Crystal & Symmetry & Functional & Atomization energy per atom [eV/atom] \\
\hline
CsNaCr2Ni2H12 & P213 & ML-r²SCAN & 2.69 \\